Estimates, from a fitted model

# ML-estimated C44 [GPa]; ML-estimated Debye temperature θ_D [K]; ML-estimated bulk modulus [GPa]
AuInSm4 29.8, 180, 55
Cr0.98V0.02 104, 618, 154
B10Co29Ge4Pr3 94, 442, 193
AlRu3 115, 386, 247
AsHoS4 23.8, 255, 44.8
BaHg2O3 9.7, 162, 47.9
Al0.8Co6.32Ni0.352W0.528 137, 433, 196
FeTiPt2 131, 338, 221
TeBaO2 27.0, 255, 54
FeCo0.9NiPt0.1 111, 392, 182
YBiTe0.95S0.05O6 64, 378, 133
Mg0.13Fe0.87O 57, 491, 159
Cu0.91Au0.09 74, 315, 148
Mo3Sb5.8Te1.2 72, 276, 112
CuSn4 13.8, 203, 62
IrSb3Pt0.0038Ga0.0002 (Im-3) 60, 271, 115
Ho2Ti2Te7 18.3, 182, 36.2
Na2Al2TeO7 43.0, 489, 82
Cu3O 32.1, 293, 110
Fe0.57Mn0.43CO3 37.2, 498, 109
AgLaO2 9.6, 250, 94
Rh4C 106, 397, 271
Ge0.208O4Ti0.832Zn1.92 68, 492, 155
YRu2B2 63, 386, 181